Surrogate-model predictions

ML-predicted r²SCAN+rVV10 predicts that C2/m BiSe2(100) on Fm-3m LiF(100) has a work of separation of 0.24 J/m². ML-predicted r²SCAN+rVV10 predicts that NiB(010) (Cmcm) deposited on AuSn₄(010) (Ccce) has a work of separation of 1.59 J/m².